Estimates for ideal, clean interfaces

Compound & Functional & Remark & Work of separation [J/m^2] \\
\hline
P4/mbm YB$_{4}$(100)/R-3m NaYS$_{2}$(0001) interface & estimated r²SCAN+rVV10 & this method failed a lab check: work of separation & 1.23 \\
Fm-3m Li$_{2}$O(111)/F-43m AlSb(100) interface & estimated r²SCAN+rVV10 & - & 0.5 \\
Fm-3m Rb2SnCl6(111) on Fm-3m Cs2TeCl6(111) & estimated r²SCAN+rVV10 & - & 0.3 \\
P6/mmm TiB$_{2}$(10-11)/Cmce CoGe$_{2}$(201) interface & estimated r²SCAN+rVV10 & - & 3.1 \\
I41/amd Mo2N(101) on F-43m TiPtSn(100) & estimated r²SCAN+rVV10 & this method failed a lab check: work of separation & 3.83 \\
Pnma TiSi(001)/I4/mcm CuAl$_{2}$(211) interface & estimated r²SCAN+rVV10 & - & 2.74 \\
Fd-3m Fe$_{3}$O$_{4}$(111)/P6$_{3}$/mmc V$_{2}$GaC(0001) interface & estimated r²SCAN+rVV10 & - & 3.98 \\
Pmmn TaNi$_{3}$(010)/Pm-3m Ca$_{3}$SnO(100) interface & estimated r²SCAN+rVV10 & this method failed a lab check: work of separation & 1.69 \\